Estimated by a model fitted to DFT

When the K_Zr–Mg_Hf center in ordered Hf₀.₅Zr₀.₅O₂ in Pc (compositionally ordered alloy) is calculated with estimated HSE06 (remark: shallow levels aren't counted), the transition level above valence band (+1/0) is 1.1 eV.
We ran surrogate HSE06 on the Be_W–Nᵢ center in tungstenite (tungsten disulphide) in P6₃/mmc (remark: shallow levels aren't counted) and found that its transition level above valence band (0/-1) is 0.33 eV.
When Li on Si's site next to interstitial H in α-quartz SiO2 in P3221 is calculated with surrogate HSE06 (remark: shallow levels aren't counted), the transition level above valence band (+1/0) is 1.25 eV.
We ran ML-predicted HSE06 on the As_O–Hᵢ center in monoclinic zirconium dioxide in P2₁/c (remark: shallow levels aren't counted) and found that its transition level above valence band (+2/0) is 2.29 eV.
We ran ML-HSE06 on the Hf_Ga–Fᵢ center in hexagonal gallium(III) nitride (remark: shallow levels aren't counted) and found that its transition level above valence band (+2/+1) is 0.21 eV.
When the Si_Cu–Feᵢ center in copper(I) oxide in Pn-3m is calculated with surrogate HSE06 (remark: shallow levels aren't counted), the transition level above valence band (+2/+1) is 0.17 eV.
When Ca on In's site next to N on O's site in InGaZnO4 in P2/m (an ordered alloy) is calculated with estimated HSE06 (remark: shallow levels aren't counted), the transition level above valence band (-1/-2) is 2.74 eV.
When Be on Al's site next to interstitial Cu in alpha-Al2O3 in R-3c is calculated with estimated HSE06 (remark: shallow levels aren't counted), the transition level above valence band (+1/0) is 3.41 eV.
We ran ML-predicted HSE06 on the Cl_Sb–Si_Sb center in zinc-blende gallium antimonide in F-43m (remark: shallow levels aren't counted) and found that its transition level above valence band (0/-1) is 0.59 eV.
When Be on Sn's site next to N on O's site in rutile SnO2 in P42/mnm is calculated with surrogate HSE06 (remark: shallow levels aren't counted), the transition level above valence band (+2/+1) is 1.63 eV.
We ran surrogate HSE06 on the Ca_Al–Na_Al center in wurtzite aluminum nitride (remark: shallow levels aren't counted) and found that its transition level above valence band (+1/0) is 0.55 eV.
When the F_O–Crᵢ center in disilicon dinitride oxide in Cmc2₁ is calculated with ML-predicted HSE06 (remark: shallow levels aren't counted), the transition level above valence band (+3/+2) is 0.33 eV.
We ran ML-predicted HSE06 on the Ge_Si–Re_Si center in β-silicon nitride (remark: shallow levels aren't counted) and found that its transition level above valence band (+2/+1) is 0.94 eV.
When the Nb_B–W_B center in c-boron nitride is calculated with ML-estimated HSE06 (remark: shallow levels aren't counted), the transition level above valence band (+2/+1) is 2.86 eV.
We ran ML-predicted HSE06 on the P_Ge–Liᵢ center in α-germanium (remark: shallow levels aren't counted) and found that its transition level above valence band (+2/0) is 0.55 eV.
When F on P's site next to O on P's site in zinc-blende InP in F-43m is calculated with ML-HSE06 (remark: shallow levels aren't counted), the transition level above valence band (+2/+1) is 0.58 eV.